Compound & Symmetry & System & Method & Remark & Result \\
\hline
Mn$_{3}$AgLa$_{4}$O$_{12}$ & P$\bar{1}$ & - & ML-r2SCAN+U & - & Poisson coefficient 0.33 \\
Mg$_{6}$Al$_{3}$Si$_{4}$Pt$_{2}$Rh$_{9}$ & Cmmm & - & ML-DFT (r2SCAN) & - & imaginary part of the dielectric constant due to interband transitions at 0.75 eV 42 \\
Ta$_{2}$Nd$_{5}$O$_{12}$ & C2/m & - & ML-r2SCAN and HSE06 & - & index of refraction (n) 2.1 \\
barium metavanadate (BaV$_{2}$O$_{6}$) & C2/m & - & ML-r2SCAN+rVV10 & - & stiffness coefficient c$_{11}$ 73 GPa \\
Ca$_{5}$BaO$_{6}$ & C2/m & native O interstitial, optimal growth conditions for forming the defect & ML-r2SCAN+rVV10 with HSE06 band edges & further charges may be stable & formation energy E$_{f}$ of the defect with charge +2 for a Fermi level at the top of the valence band 1.5 eV \\
Cs3(NO3)2(N3) & Cmc21 & - & ML-r2SCAN shifted to the HSE06 gap & - & direct absorption coefficient at 589 nm 0 per μm \\
Co$_{2}$SnSi$_{2}$ & I4/mmm & - & ML-DFT (r2SCAN) & - & Debye temperature T$_{D}$ 435 K \\
FeUHfSi$_{4}$N$_{3}$ & P6$_{3}$/mmc & - & ML-DFT (r2SCAN) & - & average sound speed v$_{avg}$ 4.1 km s⁻¹ \\